We used a machine-learned model to estimate what the named method would give for every value below; these are not calculations or measurements. Some random noise has been added.

Going by ML-HSE06, the pair binding strength (energy by which the neutral pair lies below its separate neutral constituents) for Sb occupying one Si site next to the B_i defect in SiGe, ordered as zinc blende (the real alloy is random) should be 0.8 eV.
For Si containing a single Au interstitial attached to the vacancy-dopant cluster N4V, the capture energy (drop in energy on adding one neutral interstitial to the neutral cluster) expected from ML-HSE06 is 1.53 eV.
If ML-HSE06 is used for Cd occupying one Si site and the Cr_Si substitutional defect on neighbouring sites in SiGe, ordered as zinc blende (the real alloy is random), the resulting defect-pair binding energy (all species neutral, positive for attraction) is about 0.56 eV.
Next is a defect pair in SiGe with substitutional Al on the Ge site next to the N_Ge substitutional defect (remark: all defects neutral), where ML-HSE06 puts the pairwise binding energy at about 1.2 eV.
The incremental binding energy (separate cluster and interstitial minus the combined complex, all neutral) for a complex of one vacancy and three Zn on adjoining lattice sites in Si (Fd-3m) after capturing interstitial Pt, according to ML-HSE06, is 2.2 eV.
The cluster binding energy (isolated neutral vacancy and dopants minus the neutral cluster) obtained with ML-HSE06 for the dopant-decorated vacancy Bi2SiV in Ge (Fd-3m) is about 3.4 eV.
Question: For N at a site normally held by Ge and a single Au atom replacing Si side by side in SiGe, what is the binding energy (separated minus paired, all defects neutral) in ML-HSE06? Answer: 2.16 eV.
In the case of a single O atom replacing Si as a nearest neighbour of the Ga_Si substitutional defect in SiGe (remark: all defects neutral), the binding energy from ML-HSE06 is 1.1 eV.
The entry for Si (Fd-3m) containing an extra Cl atom between lattice sites attached to a single InV defect records the ML-HSE06 interstitial binding energy (relative to the existing neutral cluster and a distant neutral interstitial, positive if bound) as 3.38 eV.
The ML-HSE06 result for the pair binding energy (neutral charge states, negative if unbound) of one Pt atom in place of a host Ge atom immediately neighbouring a single vanadium interstitial in SiGe, ordered as zinc blende (the real alloy is random) is 1.8 eV.
As for an extra Co atom between lattice sites and one Sn atom in place of a host Si atom on neighbouring sites in Si (Fd-3m), the neutral binding energy (referenced to the two isolated neutral defects, positive if pairing is favoured) with ML-HSE06 comes out at -0.11 eV.
With ML-HSE06, the complex binding energy (sum of the two neutral formation energies minus that of the neutral pair) for a single S interstitial with an extra B atom between lattice sites as its nearest neighbour in Si (Fd-3m) is 2.4 eV.
The ML-HSE06 data give the neutral-interstitial binding energy for the defect in Si made by adding N at an interstitial site to the vacancy-centred GaV cluster as about 4.5 eV.
[ML-HSE06] The trapping energy (energy released when the neutral cluster binds one more neutral interstitial) for a single O interstitial trapped by a vacancy with four Sb on neighbouring lattice sites in Ge (Fd-3m) is about 0.5 eV.
